# Properties predicted by machine learning

ML-DFT-r2SCAN run on Na2Pb(OH)6 in R-3 finished: birefringence = 0.038
ML-DFT-r2SCAN run on PbZr(BO3)2 in R-3 finished: birefringence = 0.099
ML-DFT-HSE06 run on strontium pyroniobate in P-1 finished: birefringence = 0.062
ML-DFT-r2SCAN run on CaNiO2 in Pna21 finished: birefringence = 0.094
ML-DFT-HSE06 run on BaInMoF6 in C2/m finished: birefringence = 0.081
ML-r2SCAN and HSE06 run on Sr3Cu2Sc2F16 in P21 finished: birefringence = 0.017
ML-r2SCAN+U and HSE06 run on Ba2U2InMoO10 in Aea2 finished: birefringence = 0.107
ML-DFT-HSE06 run on Na4CdH6 in R-3c finished: birefringence = 0.023
ML-PBEsol+U run on NbAsO4 in I41md finished: birefringence = 0.164
ML-r2SCAN+U and HSE06 run on Li2NiMnTi2O8 in C2/m finished: birefringence = 0.316
ML-HSEsol, of the electrons alone, at long wavelengths run on Ac3In3BSb4P3 in I-42m finished: birefringence = 0.128
ML-DFT-r2SCAN run on AuRh(SO4)2 in Pnnm finished: birefringence = 0.173